Surrogate-model predictions

When tetragonal TaAs(103) on trigonal Ta₂C(0001) is calculated with ML-estimated r²SCAN+rVV10, the work of separation is 3.8 J/m².

We ran ML-estimated r²SCAN+rVV10 on I4/mcm Ta2B(001) on Fd-3m Ge(110) (remark: this method failed a lab check: work of separation) and found that its work of separation is 3.4 J/m².